Machine-learning estimates, not calculations

HfO2 (Pca21), (Ti_Hf–P_Hf) defect complex by ML-hybrid DFT (HSE06) → binding energy of the complex (isolated defects minus complex) for neutral defects 1.18 eV
AlAs, S_i diffusion, charge state +2 by ML-estimated DFT (r2SCAN) → migration barrier 1.21 eV
GeO2 (P42/mnm), As migration by the interstitial mechanism, rutile, charge -1 by estimated hybrid DFT (HSE06) → migration barrier 1.11 eV
diamond cubic Si (Fd-3m), Ag on Si's site next to interstitial Li by ML-estimated hybrid DFT (HSE06) (remark: shallow levels aren't counted) → transition level ε(0/1-) measured from the VBM 0.77 eV